Surrogate-model predictions

{"compound": "tetragonal TaMoN(001) grown on tetragonal PtS(001)", "method": "surrogate r2SCAN+rVV10", "remark": "this method failed a lab check: work of separation", "interfacial work of separation [J/m^2]": 1.1}
{"compound": "hexagonal Ru(0001) grown on trigonal BaMg2Bi2(0001)", "method": "surrogate r2SCAN+rVV10", "remark": "this method failed a lab check: work of separation", "interfacial work of separation [J/m^2]": 2}
{"compound": "cubic Sc3InN(110) grown on cubic LiBr(110)", "method": "surrogate r2SCAN+rVV10", "remark": "this method failed a lab check: work of separation", "interfacial work of separation [J/m^2]": 0.8}
{"compound": "rhombohedral AgScO2(11-20) grown on orthorhombic BaGeO3(001)", "method": "surrogate r2SCAN+rVV10", "interfacial work of separation [J/m^2]": 1}
{"compound": "WC-type ZrTe(11-20) grown on CsCl-type PrCd(110)", "method": "surrogate r2SCAN+rVV10", "interfacial work of separation [J/m^2]": 1.6}
{"compound": "cubic GaN(111)A grown on rhombohedral RbSmO2(0001)", "method": "surrogate r2SCAN+rVV10", "interfacial work of separation [J/m^2]": 0.6}
{"compound": "rhombohedral B13C2(0001) grown on α-BiTaO4(100)", "method": "surrogate r2SCAN+rVV10", "remark": "this method failed a lab check: work of separation", "interfacial work of separation [J/m^2]": 2.8}
{"compound": "M′-fergusonite-structured YTaO4(−111) with a Re(0001) overlayer", "method": "surrogate r2SCAN+rVV10", "remark": "this method failed a lab check: a work of adhesion's change between two substrates", "interfacial work of separation [J/m^2]": 1.5}